Formula, Symmetry, System, Functional, Remark, Result
tetragonal Al2BeS4 (103) surface, No. 121, -, ML-DFT (r2SCAN), -, valence band maximum below the vacuum level 6.8 eV
BL TcCl3, -, -, ML-r2SCAN+rVV10, this method failed a lab check, work of separation W_sep 0.23 J/m2
PdGe/β-Ga2O3(100), -, -, ML-r2SCAN with HSE06 band edges, this method failed a lab check, n-type Schottky barrier 0.7 eV
tetragonal Cd2Mg2SeTe3, No. 115, -, ML-LAK, -, estimated band gap 2.2 eV
TaN(100)/1L MoSi2N4 junction, -, -, ML-r2SCAN+rVV10, -, W_ad (unrelaxed) 0.9 J/m2
hexagonal BiNZr2 (10-11) surface, No. 194, -, ML-DFT (r2SCAN), -, work function 3.8 eV
rhombohedral GeRbRhS3Se, No. 148, -, ML-hybrid DFT (HSE06), -, estimated band gap 2.2 eV
amorphous Au75Te25 oxide, -, -, ML-r2SCAN+rVV10, a learned potential made the glass, energy of formation -0.7 eV/atom
I41/amd Sn(100) on F-43m SiGe(110), -, -, ML-r2SCAN+rVV10, this method failed a lab check, W_sep 1.4 J/m2
InO(NO3), Pcca, -, ML-r2SCAN and r2SCAN+rVV10, -, ε_s 7
hexagonal Ir3Os3Pt (10-10) surface, No. 176, -, ML-DFT (r2SCAN), -, work function 5.2 eV
rhombohedral MgNaSe2TeY, No. 160, Li-on-Mg substitution, ML-hybrid DFT (HSE06), further charges may be stable, acceptor level (−/0) above E_v 0.1 eV
orthorhombic PtSZr3, No. 63, -, ML-DFT (r2SCAN), -, shear modulus 57 GPa
glassy Si0.7La0.3O1.662N0.125, -, -, an ML model of a learned potential, -, mass density 3.6 g/cm³
cubic F6In2MgV, No. 225, -, ML-r2SCAN+U, -, bulk modulus K 76 GPa
tetragonal BiGaPt6 (114) surface, No. 123, -, ML-DFT (r2SCAN), -, E_surf 1.2 J/m2